Estimates, from a fitted model

For each compound: ML-estimated workfunction [eV]; ML-estimated volume per atom V₀ [Å³]; ML-estimated thermal conductivity [W/(m K)]; ML-estimated Debye temperature [kelvins]; ML-estimated formation enthalpy [eV/atom]
calcium lanthanum boride Ca₀.₂La₀.₈B₅.₈₆: 2.6, 10.3, 64, 770, -0.51
scandium holmium carbide Sc₀.₈₅Ho₀.₁₅C₀.₉₁: 3.0, 13.5, 6.4, 590, -0.68
Zn0.27Sn1.73N2: 4.7, 14.7, 8.9, 390, 0.01
CoPSe₃: 5.1, 21, 5.2, 200, -0.31
dysprosium zinc silver selenide DyZnAgSe₃: 4.9, 24, 0.79, 210, -1.2
zinc tin nitride Zn₀.₂Sn₁.₈N₂: 4.8, 15.1, 9.8, 390, 0.01
intermetallic LaPt₂Rh: 3.7, 18.8, 23.6, 230, -0.76
CsGe2N3: 4.1, 15.6, 8.8, 420, -0.36
sodium aluminum tin oxide Na₀.₂₅Al₀.₉₆Sn₁.₇₅O₄: 4.9, 14.6, 2.68, 350, -2.3
sodium germanide Na₄Ge₂₃: 4.1, 22, 10.7, 280, -0.02
CsAs₂Ru₂: 1.9, 24, 8.0, 220, -0.47
Hf0.85Sn0.15S2: 5.5, 23, 3.56, 240, -1.6
C₃DyGd₃: 2.8, 19.4, 3.59, 280, -0.50
cadmium oxide Cd₂O: 4.4, 17.2, 13.5, 200, -0.73
manganese cobalt oxide MnCoO₂: 4.7, 10.6, 6.5, 470, -1.7
sodium tin oxide Na₆SnO₅: 3.8, 13.5, 3.36, 440, -1.7